Learned estimates of DFT results (not simulated directly):

* CaSc$_2$C$_2$ [P$\bar{3}$m1, no. 164]: ML-r2SCAN meta-GGA vibrational free energy (600 K) -59 meV/atom
* K$_9$RbBeSb$_2$As$_3$ [P$\bar{1}$, no. 2]: ML-r²SCAN+rVV10 hole density of states mass 6.0 m_e